Approximate values: calculated results with some random noise added.

Method: approximate DFT-r2SCAN; property: grain boundary segregation free energy; structure: Pt-doped Mo at 500 K; value: -1.49 eV.
Result for a L12 NbRh3 (111)/rhombohedral Tl2O (0001) Schottky contact (remark: this method failed a lab check: a barrier's change between two metals on one substrate), approximate r²SCAN+rVV10 with HSE06 band edges level, p-type barrier height: 1.02 eV.
Here the change in the band offsets of In0.5Al0.5P relative to In0.5Ga0.5P for Sb replacing P at the interface between In0.5Al0.5P and the In0.5Ga0.5P(001) substrate (impurity sheet density 0.78×10¹⁴ cm⁻²) is given by approximate DFT-r2SCAN as 0.02 eV.
When a TlZr/HfO2 gate stack (remark: a learned potential made the glass) is treated with approximate DFT-r2SCAN, the work per unit area to separate the interface without relaxation is 1.79 J/m^2.
This section concerns Sb_i diffusion in θ-alumina (singly negative), whose energy barrier for migration along [0 1 0] in approximate DFT-HSE06 is 0.83 eV.
According to approximate DFT-HSE06, the pairing energy (N_Si⁰ + Ni_i⁰ -> (N_Si-Ni_i)⁰, energy released on pairing) for a N_Si-Ni_i pair in silicon (remark: the host may rearrange around N_Si–Ni_i(0)) equals 0.6 eV.
Result for S_Ge or S_Si at the Si0.5Ge0.5/Si(111) interface (impurity sheet density 1.95×10¹⁴ cm⁻²) (remark: the alloy is an ordered stand-in), approximate DFT-r2SCAN level, bulk-to-interface segregation energy ΔE_seg (Si0.5Ge0.5 bulk reference): about -0.13 eV.
Note that the approximate DFT-HSE06 trap level E_t − E_v (3+/+) for a C_O-H_i pair in monoclinic zirconia is about 2.9 eV.
For Cl migration by the vacancy mechanism in SnO (P4/nmm, tetragonal, on O's site, paired with a vacancy of O, charge +1), approximate DFT-r2SCAN gives the migration barrier in the (0 0 1) plane as about 1.23 eV.
This section concerns a C_O-Hf_Al pair in sapphire (alumina) (remark: C_O–Hf_Al(-3) has rearranged away from the named sites; the host may rearrange around C_O–Hf_Al(-3)), whose metastable trap depth E_c − E_t (2-/3-) in approximate DFT-HSE06 is 0.6 eV.
The approximate DFT-HSE06 data give the bulk-to-interface segregation energy ΔE_seg (In0.25Ga0.75N bulk reference) for Sb in place of N at the interface of In0.25Ga0.75N on GaN(0001) (2.85×10¹⁴ per cm²) as -0.1 eV.
The ΔE_v (AlSb relative to In0.875Ga0.125As0.6875Sb0.3125) that approximate HSE06+SOC assigns to AlSb/In0.875Ga0.125As0.6875Sb0.3125 on GaSb(001) is about -0.18 eV.
When Sc-doped Ti at 450 K is treated with approximate DFT-r2SCAN, the most negative segregation energy is -0.19 eV.
We report the approximate DFT-HSE06 pairing energy (Sn_Ga⁺ + Ti_Ga⁰ -> (Sn_Ga-Ti_Ga)⁺, energy released on pairing) for Sn on Ga's site next to Ti on Ga's site in β-Ga2O3 (C2/m) as 0.1 eV.
Approximate r²SCAN with HSE06 band edges | an Yb/BeTe (110) Schottky contact (remark: this method failed a lab check: a barrier's change between two contacts on one III–V crystal; this method failed a lab check: a barrier's change between two nitrides or other such compounds on Si or Ge) | n-type barrier height | 1.1 eV
Within approximate r²SCAN+rVV10 with HSE06 band edges, the p-type barrier height for a hexagonal Ta2GaC (0001)/orthorhombic CsS (011) Schottky contact (remark: this method failed a lab check: a barrier's change between two metals on one substrate) comes to about -0.26 eV.
